ML estimates:

We ran ML-HSE06 on the (010) surface of Mg3CaCu4O8 in Pmmm (from the bulk band edges) and found that its valence band maximum below the vacuum level is 5.72 eV.

We ran ML-r2SCAN on Ta₃AsO₁₀ in P1, No. 1 and found that its direction-averaged phonon thermal conductivity of the isotopically pure crystal at 300 K from the Boltzmann transport equation with r2SCAN is 6.5 W/(m K).

We ran ML-r2SCAN+rVV10 on Pt(001) on LiTaO3(11−20) (lithium niobate structure) (remark: this method failed a lab check) and found that its separation work is 1.40 J m⁻².

When La₂SiO₄Se in P4₂2₁2, No. 94 is calculated with ML-r2SCAN (remark: without LO-TO splitting), the maximum zone-center phonon frequency (no LO-TO splitting) is 941 cm⁻¹.

We ran ML-r2SCAN on Gd₁₆Bi₂O₂₇ in C2/m, No. 12 and found that its bulk elastic modulus is 130 GPa.

We ran ML-r2SCAN on MnFeS2 in I-42d and found that its bulk elastic modulus is 58 GPa.

When MgMn₂Rh₃ in P4/mmm, No. 123 is calculated with ML-r2SCAN, the estimated bandgap energy is 0.00 eV.

When a (130) slab of Y₃GaO₆ in Cmc2₁, No. 36 is calculated with an ML model of the study of adsorption in HSE06+D4 (starting from r2SCAN's structures), the F* adsorption energy ΔE_ads (hybrid DFT, HSE06+D4) is 0.15 eV.